Crystal	Symmetry	Theory	Result
Ca2BeCd2Te5	Pnma, #62	ML-r2SCAN meta-GGA	hole effective mass 0.7 mₑ
Ba2La3Ti3AgGeO14	P-1, #2	ML-r2SCAN meta-GGA	hole effective mass 2.3 mₑ
K2RbNp3O12	Aea2, #41	ML-r2SCAN meta-GGA	hole effective mass 4 mₑ
KBaAlRhO5	Pnma, #62	ML-r2SCAN meta-GGA	hole effective mass 5 mₑ
C8H16Br4S2Te	P2_1/c, #14	ML-r2SCAN+rVV10	hole effective mass 4 mₑ
HfCuNiO5	Pbam, #55	ML-r2SCAN+U	hole effective mass 2.6 mₑ
S7H6AgN5	P2_1/c, #14	ML-r2SCAN+rVV10	hole effective mass 4 mₑ
Ba2Sc2Ni2Ge8Te13Se	Pm, #6	ML-r2SCAN meta-GGA	hole effective mass 0.6 mₑ
NaSr2Zn2Sb3	Pnma, #62	ML-r2SCAN+rVV10	hole effective mass 0.3 mₑ
Ca2NH	R-3m	ML-r2SCAN meta-GGA	hole effective mass 6 mₑ
Rb3CsZn2Sn2	Pm, #6	ML-r2SCAN meta-GGA	hole effective mass 1.6 mₑ
PtAu2F6	P2_1/c, #14	ML-r2SCAN+rVV10	hole effective mass 2.8 mₑ
Sr8Ca2Hf2Al4O21	C2, #5	ML-r2SCAN meta-GGA	hole effective mass 4 mₑ
Rb2SiTe2Se	C2/m, #12	ML-r2SCAN+rVV10	hole effective mass 1.5 mₑ
CsLiCeS3	P21/m	ML-r2SCAN+rVV10	hole effective mass 4 mₑ
Ag2InAlSeS3	P1, #1	ML-HSE06 with spin-orbit coupling where it matters, averaged at 300 K, over all directions	average hole effective mass (HSE06) 1.1 mₑ
KLa2PuO8	P2/m, #10	ML-r2SCAN meta-GGA	hole effective mass 4 mₑ
Ca2SnO2S2	C2/m, #12	ML-r2SCAN meta-GGA	hole effective mass 1.1 mₑ
MnNb3(NO4)6	P1	ML-r2SCAN+U	hole effective mass 20 mₑ
InYCl6	C2, #5	ML-r2SCAN+rVV10	hole effective mass 3.1 mₑ
In2CrF7	C2/c, #15	ML-r2SCAN+U	hole effective mass 4 mₑ
Cs9K12Rb3Sc2I18Br12	C2/m, #12	ML-r2SCAN+rVV10	hole effective mass 8 mₑ
Cs2PoOF4	Cmcm	ML-r2SCAN meta-GGA	hole effective mass 14 mₑ
Mg2HF3	P4/nbm	ML-r2SCAN meta-GGA	hole effective mass 2.9 mₑ
BaIn2Te3O10	P4_3, #78	ML-r2SCAN meta-GGA	hole effective mass 6 mₑ
FeTcGe2Mo2O12	Cc, #9	ML-r2SCAN+U	hole effective mass 6 mₑ
BaZr(PO4)2	C2/m	ML-r2SCAN+rVV10	hole effective mass 4 mₑ
Rb2GeTe2S	P-1, #2	ML-r2SCAN+rVV10	hole effective mass 1.9 mₑ
C16H12Br2N4O	Fdd2, #43	ML-r2SCAN+rVV10	hole effective mass 9 mₑ
SnGe9	P2_1, #4	ML-r2SCAN meta-GGA	hole effective mass 0.26 mₑ
Pr3Al2In3Mo4O21	P-1	ML-r2SCAN+U	hole effective mass 5 mₑ
Sr3WO6	Fm-3m, #225	ML-r2SCAN meta-GGA	hole effective mass 3 mₑ